Predictions of a model fitted to DFT for possibly hypothetical materials:

Calculations on GaK3O3 (P4mm) with ML-r2SCAN+U yield an elastic constant (C66) of 20.3 GPa.
With ML-r2SCAN+rVV10, we obtain for Ba5SrTe2O12 (P-1) an elastic constant (C66) of 35.5 GPa.
With ML-r2SCAN+U, we obtain for Cr3Li13Nb3Ni4O26 (Cmcm) an elastic constant (C66) of 60.2 GPa.
With ML-DFT-r2SCAN, we obtain for AgHg2Sr3 (Cmmm) an elastic constant (C66) of 13.7 GPa.
With ML-DFT-r2SCAN, we obtain for IrNi6Zn (P4/mmm) an elastic constant (C66) of 137.9 GPa.
Calculations on CuGd5S4 (C2/m) with ML-r2SCAN+rVV10 yield an elastic constant (C66) of 53.5 GPa.
With ML-DFT-r2SCAN, we obtain for C5Lu3NiTa7 (P-4m2) an elastic constant (C66) of 114.7 GPa.
Calculations on CCa2LaZn (P4/mmm) with ML-r2SCAN+rVV10 yield an elastic constant (C66) of 26.8 GPa.